Approximate values: calculated results with some random noise added.

Within the approximate r2SCAN meta-GGA approximation, the E(dopant in In0.25Ga0.75As) − E(dopant in GaAs) for the C-on-As substitutional defect at the interface of In0.25Ga0.75As on (001)-oriented GaAs (1.56×10¹⁴/cm²) takes the value -0.16 eV.
Applied to lead replacing germanium or silicon at the interface of Si0.5Ge0.5 grown on (001)-oriented germanium (1.55×10¹⁴/cm²) (remark: the alloy is an ordered stand-in), approximate HSE06 hybrid DFT gives the partition energy in Si0.5Ge0.5 relative to Ge as about -0.01 eV.
The predicted partition energy in Si0.5Ge0.5 relative to Ge for zinc replacing germanium or silicon at the interface of Si0.5Ge0.5 grown on (001)-oriented germanium (1.55×10¹⁴/cm²) (remark: the alloy is an ordered stand-in), using approximate HSE06 hybrid DFT, is about 0.48 eV.
The approximate r2SCAN meta-GGA value of the partition energy in Si0.75Ge0.25 relative to Si for F (interstitial) at the boundary between the Si0.75Ge0.25 layer and the underlying Si(001) (1.69×10¹⁴/cm²) (remark: the alloy is an ordered stand-in) is about -0.09 eV.
With approximate HSE06 hybrid DFT, the energy to move the impurity from the Si0.75Ge0.25 interior to the silicon interior for B in place of Ge or Si at the interface of Si on Si0.75Ge0.25(001) (1.66×10¹⁴ per cm²) (remark: the alloy is an ordered stand-in) is 0.14 eV.
Within the approximate HSE06 hybrid DFT approximation, the E(dopant in In0.5Ga0.5As) − E(dopant in InP) for Te substituting for As or P at the In0.5Ga0.5As/InP(001) interface (1.43×10¹⁴/cm²) takes the value -0.26 eV.
Method: approximate r2SCAN meta-GGA; property: solute energy difference (germanium interior minus silicon interior); structure: In in place of Ge or Si at the interface of Ge on Si(001) (1.69×10¹⁴ per cm²); value: about -0.63 eV.
The E(dopant in In0.25Ga0.75As) − E(dopant in GaAs) obtained with approximate HSE06 hybrid DFT for Mn substituting for Ga or In at the In0.25Ga0.75As/GaAs(001) interface (1.56×10¹⁴/cm²) is about -0.27 eV.
Within the approximate HSE06 hybrid DFT approximation, the partition energy in Si0.75Ge0.25 relative to Si for As replacing Ge or Si at the interface between Si0.75Ge0.25 and the Si(001) substrate (1.69×10¹⁴/cm²) (remark: the alloy is an ordered stand-in) takes the value about -0.1 eV.
Note on C in place of As or P at the interface of In0.5Ga0.5As on InP(001) (1.43×10¹⁴ per cm²): E(dopant in In0.5Ga0.5As) − E(dopant in InP) with approximate r2SCAN meta-GGA is about -0.37 eV.
[approximate r2SCAN meta-GGA] The E(dopant in In0.5Ga0.5As) − E(dopant in InP) for Sc in place of Ga or In at the interface of In0.5Ga0.5As on InP(001) (1.43×10¹⁴ per cm²) is about 0.1 eV.
For H (interstitial) at the boundary between the Si0.75Ge0.25 layer and the underlying Si(110) (1.19×10¹⁴/cm²) (remark: the alloy is an ordered stand-in), we find the approximate r2SCAN meta-GGA partition energy in Si0.75Ge0.25 relative to Si to be about -0.06 eV.
For the S-on-N substitutional defect at the interface of In0.25Ga0.75N on (0001)-oriented GaN (2.85×10¹⁴/cm²), the E(dopant in In0.25Ga0.75N) − E(dopant in GaN) at the approximate HSE06 hybrid DFT level of theory is about -0.4 eV.
